Calculated results with some random noise added

[approximate HSE06] bixbyite In2O3, single O interstitial with substitutional Sn on the In site as its nearest neighbour: binding energy for Sn_In(+1) + O_i(0) → Sn_In–O_i(+1) = 0.61 eV
[approximate HSE06] wurtzite GaN (P63mc), F at an interstitial site and O occupying one N site on neighbouring sites (remark: O_N–F_i(+2) can rearrange into a lower defect; F_i can rearrange into a lower defect): binding energy for E_F pinned at the valence band's top = -0.39 eV